Rough figures, taken from calculations and perturbed at random

## tungstenite (WS₂) in P6₃/mmc, V_{W}–V_{W} center
approximate hybrid DFT (HSE06) results
remark: v_W–v_W(-2) may not be converged; v_W–v_W(-3) may not be converged
transition level above valence band (-2/-3): 1.24 eV

## GaN, P_{N}–Fe_{Ga} center
approximate hybrid DFT (HSE06) results
transition level above valence band (0/-1): 2.45 eV

## monoclinic ZrHfO₄ in Pc, Y_{Hf}–W_{Hf} center, an ordered alloy
approximate hybrid DFT (HSE06) results
remark: some electrons of W_Hf–Y_Hf(-4) may be the host's own; some electrons of W_Hf–Y_Hf(-5) may be the host's own; W_Hf–Y_Hf(-5) may not be converged
transition level above valence band (-4/-5): 4.99 eV

## HfO2 in Pca21, Ti on Hf's site next to a vacancy of Hf
approximate hybrid DFT (HSE06) results
remark: Ti_Hf–v_Hf(-4) may not be converged; Ti_Hf–v_Hf can rearrange into a lower defect
transition level above valence band (-2/-4): 1.92 eV